Learned estimates of DFT results for possibly hypothetical materials

[ML-r2SCAN+U+rVV10] FeSb₃O₆ (P-1, triclinic): average electron effective mass = 6.1 mₑ
[ML-r2SCAN+rVV10] HgInAlS₄ (P222₁, orthorhombic): average electron effective mass = 0.244 mₑ
[ML-DFT-r2SCAN] PrCuO₂ (P6₃/mmc, hexagonal): average electron effective mass = 0.81 mₑ
[ML-HSE06 with spin-orbit coupling where it matters, over all directions] FeZn7O8 (P3m1): average electron effective mass = 0.255 mₑ
[ML-DFT-r2SCAN] CsHgSb (Pbca, orthorhombic): average electron effective mass = 0.37 mₑ
[ML-r2SCAN+rVV10] C4H8ILiO2 (Pm): average electron effective mass = 1.70 mₑ
[ML-r2SCAN+rVV10] Cs₂Ba₂PuGeSe₈I (P4/nmm, tetragonal): average electron effective mass = 7.8 mₑ
[ML-r2SCAN+rVV10] SrMgCdP₂ (R3, rhombohedral): average electron effective mass = 0.37 mₑ
[ML-DFT-r2SCAN] AgBiS₂ (R3m, rhombohedral): average electron effective mass = 0.28 mₑ
[ML-r2SCAN+rVV10] K₅As₃P₂Se₄S₆ (C2/m, monoclinic): average electron effective mass = 1.01 mₑ
[ML-r2SCAN+rVV10] Al₂SnS₃ (Pmc2₁, orthorhombic): average electron effective mass = 0.46 mₑ
[ML-r2SCAN+rVV10] Rb3BaGd2Lu2O7N (Cm): average electron effective mass = 0.68 mₑ
[ML-r2SCAN+rVV10] Li₂CdSnSBr₄ (P2/c, monoclinic): average electron effective mass = 0.57 mₑ
[ML-r2SCAN+rVV10] C₁₆H₄₀CuN₁₄ (I4/m, tetragonal): average electron effective mass = 26.7 mₑ
[ML-DFT-r2SCAN] SrLiAlF6 (P-31c): average electron effective mass = 0.58 mₑ
[ML-HSE06 + SOC] Hg₃TeO₂ (Cc, monoclinic): average electron effective mass = 0.156 mₑ
[ML-r2SCAN+U] K₂CoGeO₄ (Pc, monoclinic): average electron effective mass = 0.47 mₑ
[ML-r2SCAN+U+rVV10] BaSr3Cd4Cl16 (I4mm): average electron effective mass = 0.48 mₑ
[ML-r2SCAN+rVV10] ordered FrNa₀.₅K₁.₅Br₃ (C2/m, monoclinic): average electron effective mass = 0.36 mₑ
[ML-r2SCAN+U] LiV₂O₅ (Imma, orthorhombic): average electron effective mass = 5.0 mₑ
[ML-DFT-r2SCAN] ScAlTiO₅ (C2/c, monoclinic): average electron effective mass = 1.90 mₑ
[ML-r2SCAN+rVV10] In₂AsTe (P-3m1, trigonal): average electron effective mass = 0.085 mₑ
[ML-r2SCAN+rVV10] C₈H₇N₃O₂ (P-1, triclinic): average electron effective mass = 6.0 mₑ
[ML-DFT-r2SCAN] Cd₂Si(P₂Se₇)₂ (C2/c, monoclinic): average electron effective mass = 1.44 mₑ
[ML-DFT-r2SCAN] ordered Na₁.₅Li₀.₅ZnF₄ (Fd-3m, cubic): average electron effective mass = 0.59 mₑ
[ML-DFT-r2SCAN] NaLiHfS₃ (P-1, triclinic): average electron effective mass = 0.85 mₑ
[ML-r2SCAN+rVV10] Ba₂GeSb₂ (Cmc2₁, orthorhombic): average electron effective mass = 0.38 mₑ
[ML-r2SCAN+U] Fe₄W₂O₉ (C2/c, monoclinic): average electron effective mass = 4.4 mₑ
[ML-DFT-r2SCAN] NaAl(PO₄)(OH) (P-1, triclinic): average electron effective mass = 0.47 mₑ
[ML-r2SCAN+rVV10] NH₄(HF)₇F (P2₁/c, monoclinic): average electron effective mass = 0.63 mₑ
[ML-r2SCAN+U] ordered Cd₀.₅Mg₀.₅NiF₄ (Cmmm, orthorhombic): average electron effective mass = 0.56 mₑ
[ML-r2SCAN+rVV10] Cs₂AgTaS₄ (Fddd, orthorhombic): average electron effective mass = 2.68 mₑ